Estimates, from a fitted model

Columns: ML-estimated Debye temperature [K]; ML-estimated ΔH_f [eV/atom]; ML-estimated rigidity modulus [gigapascals]; ML-estimated thermal conductivity k [W/(m K)]
Ba1.75Sr0.25CaNbO6 420 -3.24 67 2.13
FeAl2 596 -0.30 89 9.2
Ti2FeGe2 443 -0.60 80 4.60
TmRe2 253 -0.27 71 13.6
Ba2Cu2Pt(VO)2 (#139) 256 -1.26 44.0 2.04
LuAgBi 177 -0.51 30.7 1.71
Ti2AlC0.57N0.43 728 -0.95 122 31.2
PdSeO 232 -0.46 23.0 8.4
Fe3PtO 301 -0.58 56 13.5
CaNa2Cu(VO4)2 426 -2.36 32.3 1.98
Yb3Pd4Si4 (#71) 259 -0.93 45.9 15.9
CaNi3P 345 -0.67 60 17.9
ZnSb3 213 -0.07 25.8 2.68
LiCr2AgS4 287 -0.90 31.9 1.17
LiTaNiO4 (#62) 472 -2.44 73 3.05
ZrS1.58Se0.312O0.078 262 -1.78 26.1 4.51
TiO13 287 -0.47 11.1 1.81
LiZn2Cd3O8 341 -1.22 36.6 2.50
YPd2Ge2 289 -0.83 39.0 23.7
SrKAs (#194) 231 -0.94 16.5 1.48
Co6Si3PdO14 507 -1.98 59 4.09
LuP3Pd 330 -0.86 57 3.50
Zr5Ag3Si 283 -0.40 56 8.5
Ca3As4Ir4 243 -0.75 44.5 4.37